Task: estimate the ML-r²SCAN on a learned potential's paths result for Sb<sub>i</sub> diffusion in Nb<sub>14</sub>Ge<sub>3</sub>SbAs<sub>2</sub> [#123] (path: the easiest).
Answer: migration barrier 0.89 eV

Q: What does ML-r²SCAN give for Ac(ZrN2)Cl [P-1]?
A: The predicted band gap is 2.06 eV.

Task: estimate the ML-r²SCAN+rVV10 result for the Bi<sub>2</sub>Te<sub>3</sub>(0001)/Al<sub>4</sub>C<sub>3</sub>(0001) interface (remark: this method failed a lab check).
Answer: work of separation 0.35 J/m²

Task: estimate the ML-r²SCAN result for the (02-21) surface of Co4Ge3Cu [R3].
Answer: adsorption energy of S by r2SCAN -1.66 eV

Task: estimate the ML-HSE result for Nb<sub>5</sub>Si<sub>2</sub>As [#64].
Answer: predicted band gap 0.00 eV

Task: estimate the ML-r²SCAN+rVV10 result for the (210) facet of cubic Mg4SeSO2 [No. 215].
Answer: surface energy 1.13 J/m²

Task: estimate the ML-r²SCAN result for Hf<sub>4</sub>ZnSnN<sub>2</sub> [#81].
Answer: bulk modulus 157 GPa

Task: estimate the ML-HSE result for Rb<sub>2</sub>Zr<sub>2</sub>O<sub>5</sub> [#12].
Answer: predicted band gap 5.42 eV

Q: What does ML-MS2 give for Ti<sub>3</sub>Ni<sub>4</sub>Pt<sub>3</sub>RhW [#123]?
A: The predicted band gap is 0.00 eV.

Task: estimate the ML-r²SCAN with HSE06 band edges result for Al incorporated on the Zn sublattice in Zn<sub>2</sub>VAs<sub>3</sub> [#36] (remark: further charges may be stable).
Answer: transition level above valence band (+1/0) 0.84 eV

Task: estimate the ML-r²SCAN result for Mg<sub>2</sub>SbN [#194].
Answer: formation energy -0.61 eV per atom

Q: What does ML-r²SCAN+rVV10 with HSE06 band edges give for a Li<sub>2</sub>O(111)/cubic ZnS(110) heterostructure?
A: The valence offset (film less substrate) is 0.31 eV.

Q: What does ML-HSE give for AgCuIrF6 [P-31c]?
A: The electronic permittivity is 3.47.

Task: estimate the ML-r²SCAN+rVV10 result for a stack of two In<sub>2</sub>Cl<sub>5</sub> monolayers (remark: this method failed a lab check).
Answer: work of separation 0.205 J/m²

Task: estimate the ML-r²SCAN result for Li<sub>4</sub>Al<sub>3</sub>Ti<sub>3</sub>Nb<sub>5</sub>O<sub>25</sub> [#8].
Answer: bulk modulus 160 GPa

Task: estimate the ML-r²SCAN result for Ti<sub>2</sub>Co<sub>3</sub>S(11-22) [#194].
Answer: adsorption energy of H by r2SCAN -0.93 eV

Q: What does ML-r²SCAN give for Ba2InSi [Amm2]?
A: The predicted band gap is 0.00 eV.

Q: What does ML-r²SCAN give for ReSb<sub>4</sub> [#61]?
A: The formation energy is 0.07 eV per atom.

Task: estimate the ML-r²SCAN+rVV10 result for a stack of two NbTe<sub>2</sub>Br<sub>2</sub> monolayers (remark: this method failed a lab check).
Answer: work of separation 0.239 J/m²

Q: What does ML-r²SCAN give for Mg8Zr2GaPt6 [P63/mmc]?
A: The bulk modulus is 110 GPa.

Task: estimate the ML model of a dielectric-dependent hybrid + SOC result for the junction between NaNbO<sub>3</sub> and CaSnO<sub>3</sub>, coherently strained to (001)-oriented NaTa<sub>0.25</sub>Nb<sub>0.75</sub>O<sub>3</sub> (remark: this method failed a lab check).
Answer: hole barrier from the first layer into the second 0.61 eV

Q: What does ML-HSE give for KAl<sub>7</sub>Si<sub>2</sub>Cl<sub>30</sub> [#148]?
A: The predicted band gap is 5.89 eV.

Q: What does ML-r²SCAN give for melt-quenched amorphous Ni<sub>0.73</sub>Co<sub>0.18</sub>B<sub>0.09</sub> (remark: a learned potential made the glass)?
A: The density is 8.75 g/cm³.

Task: estimate the ML-r²SCAN+rVV10 with HSE06 band edges result for P4/nmm BiOI(001) on I4/mmm XeF2(101).
Answer: valence offset (film less substrate) 1.55 eV

Q: What does ML-r²SCAN+rVV10 give for BaPdSb(10-11) [#194]?
A: The surface energy is 0.83 J/m².

Task: estimate the ML-r²SCAN result for ZnRh<sub>2</sub>GeO<sub>6</sub> [#146] (remark: without LO-TO splitting).
Answer: highest zone-center phonon frequency 671 cm⁻¹

Q: What does ML-r²SCAN give for the (031) surface of Zr2Ta6MoSn3 [Cccm]?
A: The surface energy is 1.96 J/m².

Q: What does ML-HSE06 + SOC give for the junction between In<sub>0.5</sub>Ga<sub>0.5</sub>As and In<sub>0.5625</sub>Ga<sub>0.4375</sub>As<sub>0.125</sub>P<sub>0.875</sub>, coherently strained to (110)-oriented InP (remark: this method failed a lab check)?
A: The electron barrier from the first layer into the second is 0.23 eV.

Q: What does ML-r²SCAN give for HfPdGe [#189]?
A: The bulk modulus is 168 GPa.

Task: estimate the ML-r²SCAN result for Bi<sub>2</sub>In<sub>3</sub>Sn [#160].
Answer: plasma frequency 5.47 eV

Task: estimate the ML-r²SCAN with hybrid band edges result for a-B<sub>0.6</sub>Hf<sub>0.4</sub>O<sub>1.7</sub>/4H-SiC (remark: a learned potential made the glass; this method failed a lab check).
Answer: electron barrier 1.82 eV

Q: What does ML-r²SCAN+rVV10 give for Ir<sub>7</sub>Au<sub>2</sub>(11-22) [#162]?
A: The work function is 5.39 eV.